These calculated values have been blurred a little, so none is exact

Compound & System & Theory & Remark & Complex binding energy (S_{C}[2+] + N_{i}[-] ⇌ (S_{C}–N_{i})[+], energy released on pairing) [eV] \\
\hline
4H-silicon carbide & S–N defect pair (S_{C}–N_{i}) & approximate HSE06 hybrid DFT & N_i can rearrange into a lower defect & 1.53 \\